Surrogate-model predictions

germanium, Ag_i in charge state +2; estimated r2SCAN; energy barrier for diffusion (excluding formation) 0.41 eV
GaP [F-43m], -1 state of interstitially diffusing Au, zinc-blende; ML-estimated HSE06; energy barrier for diffusion (excluding formation) 0.76 eV
zinc-blende GaAs, interstitially diffusing C with charge -2; surrogate r2SCAN; migration barrier 0.97 eV
Al2O3, Cu_Al with a neighbouring V_Al, q = -4, corundum; ML-predicted r2SCAN; migration energy 2.33 eV
In2O3 [Ia-3], mobile interstitial Sn in the 0 charge state, bixbyite; surrogate r2SCAN; migration energy 1.13 eV
wurtzite BeO, Ba_Be bound to a nearest-neighbour Be vacancy [-2]; ML-predicted r2SCAN; migration energy 2.51 eV
LaAlO3, Co_i in charge state 0, rhombohedral; ML-predicted HSE06; long-range migration barrier 1.31 eV
wurtzite ZnO, O-site As with an adjacent O vacancy in the +1 charge state; surrogate HSE06; activation energy for migration 1.95 eV
bulk 2H-WSe2, diffusing Pt interstitials in the +2 charge state; ML-estimated r2SCAN; activation energy for migration 1.43 eV
rutile GeO2, Ca in interstitial configuration in charge state +2; ML-HSE06; migration energy 0.45 eV
InP, mobile interstitial Pt carrying total charge +2, zinc-blende; ML-predicted r2SCAN; diffusion barrier 1.09 eV
ZrO2, Sn in interstitial configuration in charge state +2, tetragonal; estimated r2SCAN; migration energy 1.75 eV
HfZrO4 [Pc], copper migration by the interstitial mechanism, ordered ferroelectric, charge +1; ML-predicted HSE06; migration barrier 1.24 eV
fluorite-type calcium fluoride [Fm-3m], interstitial vanadium diffusion, +3 charge state; ML-estimated DFT (r2SCAN); migration barrier 2.04 eV
zinc-blende AlAs, vacancy-assisted Ga on Al sites (with V_Al) carrying total charge -3; ML-estimated r2SCAN; long-range migration barrier 1.96 eV
ZnTe [F-43m], Sb migration by the interstitial mechanism, zinc-blende, charge +1; ML-predicted r2SCAN; migration barrier 0.58 eV
La2O3 [P-3m1], vanadium migration by the interstitial mechanism, hexagonal, charge 0; surrogate HSE06; migration barrier 1.38 eV
AlN [P63mc], interstitial As in charge state +3, wurtzite; ML-estimated r2SCAN; migration energy 1.64 eV
GaSb, Re_Ga-V_Ga pair, q = -1, zinc-blende; ML-predicted r2SCAN; migration barrier 1.83 eV
SiC [P63mc], interstitial Zr atom with charge +2, 4H; ML-predicted HSE06; migration barrier 2.36 eV
MgO, +2 state of Cr on interstitial sites, rock-salt; ML-r2SCAN; activation energy for migration 0.7 eV
CdTe [F-43m], Au migration by the interstitial mechanism, zinc-blende, charge +1; ML-predicted r2SCAN; migration barrier 0.52 eV
tetragonal SrTiO3, interstitial Al atoms with charge +3; ML-estimated r2SCAN; long-range migration barrier 0.82 eV
Si3N4 [P63/m], Cr migration by the interstitial mechanism, β-phase, charge +3; surrogate r2SCAN; migration barrier 0.61 eV
ZrSiO4 [I41/amd], migration of interstitial rhenium, zircon-type, charge +3; estimated r2SCAN; migration barrier 1.3 eV
Cu2O, mobile interstitial N in charge state -1, cuprite; ML-predicted r2SCAN; migration barrier 1.03 eV
MoS2 [P63/mmc], interstitial W atoms, q = 0, bulk 2H; ML-predicted HSE06; rate-limiting migration barrier 1.46 eV
ZnSe [F-43m], In in interstitial configuration with charge +1, zinc-blende; ML-estimated r2SCAN; migration energy 0.94 eV
silicon, Si-site Ti with an adjacent Si vacancy in charge state -2; surrogate HSE06; hopping barrier for long-range diffusion 2 eV
HfO2, P on O moving with a neighbouring V_O carrying total charge 0, polar orthorhombic; ML-predicted HSE06; migration enthalpy 2.34 eV
C [Fd-3m], diffusing Sc interstitials in the +3 charge state, diamond-cubic; surrogate r2SCAN; long-range migration barrier 2.33 eV
ZnS, vacancy-mediated As_S (V_S partner) in the -1 charge state, zinc-blende; surrogate r2SCAN; migration enthalpy 2.67 eV